Neural-network predictions for known or invented materials (not first-principles results)

ML-r2SCAN+rVV10 run on ZnGaSe2 [Pm], (12-1) slab finished: E_surf = 0.53 J/m²
ML-PBEsol+U run on Ba2CoO4 [Pnma] (remark: without LO-TO splitting) finished: top zone-centre optical mode = 724 cm-1
ML-r2SCAN run on Pd2Bi2O7 [Fd-3m] (remark: without LO-TO splitting) finished: top zone-centre optical mode = 628 cm-1
ML-r2SCAN run on amorphous Si0.92La0.08O1.4N0.37 (remark: a learned potential made the glass) finished: formation energy per atom = -2.51 eV per atom